Surrogate-model predictions

{"formula": "Ti(10-11)/hexagonal NbN(10-10) junction", "xc": "estimated r2SCAN+rVV10", "ideal work of separation [J m-2]": 4.6}
{"formula": "cubic C(111)/SrZn2As2(0001) junction", "xc": "estimated r2SCAN+rVV10", "ideal work of separation [J m-2]": 0.7}
{"formula": "TiO2(100) (P4_2/mnm)/SrSe(100) junction", "xc": "estimated r2SCAN+rVV10", "ideal work of separation [J m-2]": 0.7}
{"formula": "SrGd2O4(001)/InSe(0001) (P-6m2) junction", "xc": "estimated r2SCAN+rVV10", "ideal work of separation [J m-2]": 0.3}
{"formula": "SrBi2Ta2O9(100)/SrTiN2(001) junction", "xc": "estimated r2SCAN+rVV10", "ideal work of separation [J m-2]": 1.5}
{"formula": "CoSi(111)/Pt(111) junction", "xc": "estimated r2SCAN+rVV10", "ideal work of separation [J m-2]": 4.3}
{"formula": "HoRh(111)/PtTe2(0001) junction", "xc": "estimated r2SCAN+rVV10", "ideal work of separation [J m-2]": 2}
{"formula": "CdF2(110)/Au2O3(110) junction", "xc": "estimated r2SCAN+rVV10", "ideal work of separation [J m-2]": 1.6}
{"formula": "CaTiO3(001)/ZnGeN2(010) junction", "xc": "estimated r2SCAN+rVV10", "ideal work of separation [J m-2]": 1.5}
{"formula": "Fm-3m Pt(100) on P-6m2 WC(10-11)", "xc": "estimated r2SCAN+rVV10", "ideal work of separation [J m-2]": 5.4}
{"formula": "Nb2O5(100)/K2Se(111) junction", "xc": "estimated r2SCAN+rVV10", "ideal work of separation [J m-2]": 0.4}
{"formula": "ScTaO4(110)/ferroelectric orthorhombic HfO2(100) junction", "xc": "estimated r2SCAN+rVV10", "ideal work of separation [J m-2]": 2}
{"formula": "HfRu(110)/Hf(0001) junction", "xc": "estimated r2SCAN+rVV10", "ideal work of separation [J m-2]": 4.2}
{"formula": "V2AlC(0001)/HfGeO4(001) junction", "xc": "estimated r2SCAN+rVV10", "remark": "this method failed a lab check: work of separation", "ideal work of separation [J m-2]": 3.3}
{"formula": "P21/c Pd7Se2(001) on Pm-3m NbRh3(100)", "xc": "estimated r2SCAN+rVV10", "ideal work of separation [J m-2]": 4.1}
{"formula": "Ru5Si3(100)/Mo(100) junction", "xc": "estimated r2SCAN+rVV10", "ideal work of separation [J m-2]": 5.5}